Every entry in this file is a machine-learned estimate of what the listed functional would return, not a calculated or measured result. Some random noise has been added.

For a system consisting of the N interstitial at the junction of Sn and Si(110) (remark: an idealized interface), the ML-predicted r2SCAN best-site segregation energy is about -0.9 eV.
The segregation energy (best interface site versus semiconductor bulk, negative values favour pile-up) obtained with ML-predicted r2SCAN for an extra Sc atom between lattice sites at the junction of Tm0.9Zn0.1O1.45 and Ge(001) (remark: an idealized interface; a learned potential made the glass) is -8.3 eV.
The short answer is that the ML-predicted r2SCAN bulk-to-interface segregation energy for one Cu atom in an interstitial position at the interface that SiGe(001) forms with WSi2 (MoSi2 type) (remark: an idealized interface) is about -1.8 eV.
Based on ML-predicted r2SCAN, the interfacial segregation energy (energy at the preferred interface site, taking the semiconductor interior as zero) for one Ga atom in place of a host Si atom at the plane of contact between Au (fcc) and SiGe(001) (remark: an idealized interface) is estimated at -0.32 eV.
The predicted segregation energy (negative when the best interface site is more stable than a site inside the semiconductor) for an interstitial Ni atom at the Ge(110) face beneath a layer of TaPd2 (remark: an idealized interface), using ML-predicted r2SCAN, is about -2.07 eV.
Here the bulk-to-interface segregation energy for Se substituting for Si at the Si(111) face beneath a layer of NbB (remark: an idealized interface) is given by ML-predicted r2SCAN as -2.3 eV.
For a system consisting of an extra O atom between lattice sites at an interface site in the TiSi/Ge(110) stack (remark: an idealized interface), the ML-predicted r2SCAN interface segregation energy (referenced to the dopant inside the semiconductor, negative if the best interface site attracts it) is about -1.83 eV.
Modelling an interface between Bi and Ge(001) containing an interstitial N atom (remark: an idealized interface) with ML-predicted r2SCAN, one finds that the dopant segregation energy (positive if the dopant prefers the semiconductor interior to every interface site) is -1.5 eV.
Next is Be on a host lattice site at the interface that Si(110) forms with ScAl3 (Cu3Au type) (remark: an idealized interface), where ML-predicted r2SCAN puts the segregation energy (minimum dopant energy over interface sites minus its energy within the semiconductor) at -2.46 eV.
For the dopant segregation energy (best interface site relative to the semiconductor interior, negative if the interface is preferred) for the Ag_i defect at the Gd3Si5 (AlB2 type with ordered vacancies)/Si(110) interface (remark: an idealized interface), the ML-predicted r2SCAN value is -2.4 eV.
Checked the ML-predicted r2SCAN interface segregation energy (referenced to the dopant inside the semiconductor, negative if the best interface site attracts it) for Li at an interstitial site at an interface site in the Sn/Ge(111) stack (remark: an idealized interface) and got -0.5 eV.
In the case of one H atom in an interstitial position in the interfacial region of Pd/Si(110) (remark: an idealized interface), the best-site segregation energy (interface minus semiconductor interior) from ML-predicted r2SCAN is -1.5 eV.
